Estimates from a network trained on simulations for known or invented materials (not simulated directly):

When aluminum lutetium oxynitride glass (Al$_{0.53}$Lu$_{0.47}$O$_{1.245}$N$_{0.17}$) is calculated with ML-r2SCAN+rVV10 (remark: a learned potential made the glass), the density is 6.43 g/cm³.